{"compound": "MnTiSiO₅", "space_group": "C2/c", "method": "ML-HSE06", "predicted band gap [eV]": 3.21}
{"compound": "K2MnSnF6", "space_group": "P63cm", "method": "ML-HSE06", "predicted band gap [eV]": 4.71}